A fitted model's guesses for real and hypothetical materials (not first-principles results)

* Na4SnTe4 (space group P212121), Na on Sn's site: ML-r²SCAN+rVV10 with HSE06 band edges (remark: further charges may be stable) transition level above valence band (0/-1) 0.71 eV
* tin diselenide (space group P-3m1), Ni_{Sn} center: ML-r²SCAN+rVV10 with HSE06 band edges (remark: further charges may be stable) transition level above valence band (0/-1) 1.09 eV
* Cu2CdSiTeSe3 (space group Cm), B on Si's site: ML-r²SCAN with HSE06 band edges (remark: further charges may be stable) transition level above valence band (0/-1) 0.06 eV
* CdBe3Te4 (space group I-42m), Be on Te's site: ML-DD-RSH-CAM (remark: further charges may be stable) transition level above valence band (0/-1) 1.67 eV